# Approximate values from a learned model for known or invented materials

We ran ML-r2SCAN+rVV10 with HSE06 band edges on a SrV2O6 (100) [Pnma]/SrCl2 (110) [Fm-3m] junction and found that its valence band offset (SrV2O6 relative to SrCl2) is -2.60 eV.
When P4/nmm CaHCl(001) on I4/mmm Cs2HgO2(001) is calculated with ML-r2SCAN+rVV10 with HSE06 band edges, the valence band offset (CaHCl relative to Cs2HgO2) is -3.56 eV.
We ran ML-r2SCAN+rVV10 with HSE06 band edges on a Ba2PdF6 (100) [Cmce]/ZrO2 (001) [P42/nmc] junction and found that its valence band offset (Ba2PdF6 relative to ZrO2) is 0.19 eV.
When a SrO (100) [Fm-3m]/NaLuS2 (10-14) [R-3m] junction is calculated with ML-r2SCAN+rVV10 with HSE06 band edges, the valence band offset (SrO relative to NaLuS2) is -1.38 eV.
When a Ge (111) [Fd-3m]/Ag2MoO4 (111) [Fd-3m] junction is calculated with ML-r2SCAN+rVV10 with HSE06 band edges, the valence band offset (Ge relative to Ag2MoO4) is 1.80 eV.
We ran ML-r2SCAN+rVV10 with HSE06 band edges on a CoAsS (010) [Pca21]/PbTe (100) [Fm-3m] junction and found that its valence band offset (CoAsS relative to PbTe) is -0.71 eV.
We ran ML-r2SCAN+rVV10 with HSE06 band edges on Fm-3m NaF(100) on Cmc21 Sr2Nb2O7(010), fit 2 and found that its valence band offset (NaF relative to Sr2Nb2O7) is -1.65 eV.
We ran ML-r2SCAN+rVV10 with HSE06 band edges on P-3m1 La2O3(0001) on R-3m Ca2PI(0001) and found that its valence band offset (La2O3 relative to Ca2PI) is -0.60 eV.
We ran ML-r2SCAN+rVV10 with HSE06 band edges on F-43m InP(111)B on P-421m BaS3(100) and found that its valence band offset (InP relative to BaS3) is 0.53 eV.
When a ZnAl2Te4 (100) [I-4]/MoTe2 (0001) [P63/mmc] junction is calculated with ML-r2SCAN+rVV10 with HSE06 band edges, the valence band offset (ZnAl2Te4 relative to MoTe2) is -1.15 eV.
We ran ML-r2SCAN+rVV10 with HSE06 band edges on a NaCl (110) [Fm-3m]/Mg2NF (001) [I41/amd] junction and found that its valence band offset (NaCl relative to Mg2NF) is -2.90 eV.
When P3121 GeO2(10-10) on R-3m Sb2Te3(0001) is calculated with ML-r2SCAN+rVV10 with HSE06 band edges, the valence band offset (GeO2 relative to Sb2Te3) is -3.63 eV.
When an YNiBi (100) [F-43m]/BAsO4 (100) [I-4] junction is calculated with ML-r2SCAN+rVV10 with HSE06 band edges, the valence band offset (YNiBi relative to BAsO4) is 5.88 eV.
When a CdSe (10-10) [P63mc]/Ca4P2O (101) [I4/mmm] junction is calculated with ML-r2SCAN+rVV10 with HSE06 band edges, the valence band offset (CdSe relative to Ca4P2O) is -0.79 eV.
When a CaGa2As2 (11-20) [R-3m]/RbAu (110) [Pm-3m] junction is calculated with ML-r2SCAN+rVV10 with HSE06 band edges, the valence band offset (CaGa2As2 relative to RbAu) is 1.04 eV.
When a PtO2 (110) [Pnnm]/ZrO2 (11-1) [P21/c] junction is calculated with ML-r2SCAN+rVV10 with HSE06 band edges, the valence band offset (PtO2 relative to ZrO2) is 0.80 eV.